1. I4/mcm Ir3Si(001) on P42/nmc ZrO2(001): ML-r²SCAN+rVV10 with HSE06 band edges (remark: this method failed a lab check) ΦBn 1.7 eV
2. monoclinic scandium platinum germanide Sc2PtGe2 (No. 12): ML-DFT-r2SCAN intraband plasma frequency 2.7 eV